Estimated by a model fitted to DFT

| crystal | method | remark | separation work [J m-2] |
|---|---|---|---|
| hexagonal Ti2GaC(0001) deposited on cubic RuAl(111) | ML-estimated r²SCAN+rVV10 | - | 5.03 |
| C15 YRh2(110) deposited on cubic BaZrO3(110) | ML-estimated r²SCAN+rVV10 | this method failed a lab check: work of separation | 1.92 |
| hexagonal Pr(0001) deposited on β-FeSi2(110) | ML-estimated r²SCAN+rVV10 | this method failed a lab check: work of separation | 3.6 |
| hcp Os(10-10) deposited on orthorhombic Bi2TeO5(100) | ML-estimated r²SCAN+rVV10 | this method failed a lab check: work of separation | 1.37 |